Surrogate-model predictions

## cubic GeTe(110) on monoclinic As₂Se₃(010)
surrogate r²SCAN+rVV10 results
work of separation: 0.4 J/m²

## Fm-3m Co(110) on R-3m RbHoSe2(10-14)
surrogate r²SCAN+rVV10 results
remark: this method failed a lab check: work of separation
work of separation: 1.4 J/m²

## hexagonal Hf₅Al₃N(101̄0) on TaN(101̄1) (P6̄2m)
surrogate r²SCAN+rVV10 results
work of separation: 3.2 J/m²

## cubic YIr₂(100) on orthorhombic Pd₃S(001)
surrogate r²SCAN+rVV10 results
work of separation: 3.7 J/m²

## I4/mmm In(101) on F-43m GaN(110)
surrogate r²SCAN+rVV10 results
remark: this method failed a lab check: work of separation
work of separation: 1.3 J/m²

## hexagonal AgAlO₂(101̄0) on cubic BaSnO₃(110)
surrogate r²SCAN+rVV10 results
work of separation: 1 J/m²

## I4/m Hf5Te4(110) on C2/c NdNbO4(010)
surrogate r²SCAN+rVV10 results
remark: this method failed a lab check: work of separation
work of separation: 1 J/m²

## tetragonal MoO₂(100) on trigonal BaMg₂Sb₂(0001)
surrogate r²SCAN+rVV10 results
remark: this method failed a lab check: work of separation
work of separation: 1 J/m²

## cubic Al(100) on rhombohedral LaCuO₂(011̄2)
surrogate r²SCAN+rVV10 results
remark: this method failed a lab check: work of separation
work of separation: 1.2 J/m²

## Fm-3m Ba2MgWO6(110) on Fm-3m BaO(100)
surrogate r²SCAN+rVV10 results
work of separation: 0.5 J/m²

## tetragonal Mn₂Au(001) on cubic HfW₂(110)
surrogate r²SCAN+rVV10 results
work of separation: 4.6 J/m²

## P4/mbm Ta3B2(110) on P63/mmc Na3P(0001)
surrogate r²SCAN+rVV10 results
remark: this method failed a lab check: work of separation
work of separation: 1.7 J/m²